A fitted model's guesses for known or invented materials.

Q: What does ML-r2SCAN meta-GGA give for an YInS₂(0001) slab in R3̄m?
A: The ionization potential (IP) is 4.8 eV.

Q: What does ML-r2SCAN meta-GGA give for the (131) surface of Cu5TaO6 in C2/m?
A: The ionization potential (IP) is 5.1 eV.

Q: What does ML-r2SCAN+rVV10 give for a MgCd₂TeSe₂(401̄) slab in C2?
A: The ionization potential (IP) is 6.0 eV.

Task: estimate the ML-r2SCAN meta-GGA result for a Sr₉Nd₃Ti₂Cl₉O₂₂(011) slab in P1̄ (remark: 4f levels left out).
Answer: ionization potential (IP) 5.8 eV

Task: estimate the ML-r2SCAN+rVV10 result for the (130) surface of LiPbBr3 in Cmcm.
Answer: ionization potential (IP) 6.6 eV

Task: estimate the ML-r2SCAN meta-GGA result for the (10-1) surface of Ca3ScAlSb4 in C2.
Answer: ionization potential (IP) 4.1 eV

Task: estimate the ML-r2SCAN meta-GGA result for a FrK₂Cu₃P₂(101̄7) slab in R3̄m.
Answer: ionization potential (IP) 2.3 eV

Task: estimate the ML-r2SCAN meta-GGA result for the (010) surface of TbLu4HO10 in C2/m (remark: 4f levels left out).
Answer: ionization potential (IP) 4.6 eV

Task: estimate the ML-r2SCAN meta-GGA result for an In₂WN₄(211) slab in Imma.
Answer: ionization potential (IP) 5.2 eV

Task: estimate the ML-r2SCAN+rVV10 result for a Cs₃AsS₃(100) slab in P2₁3.
Answer: ionization potential (IP) 3.6 eV

Q: What does ML-r2SCAN+U give for a HgNiAl₄O₈(101̄0) slab in P6₃mc?
A: The ionization potential (IP) is 5.9 eV.

Task: estimate the ML-r2SCAN+rVV10 result for a C₁₂H₁₁CdN₅O₆(101̄) slab in P1̄.
Answer: ionization potential (IP) 6.1 eV